| compound | symmetry | functional | ΔH<sub>f</sub> [eV atom⁻¹] |
|---|---|---|---|
| TlGeSe<sub>3</sub> | P-1 | ML-vdW-DF-cx | -0.27 |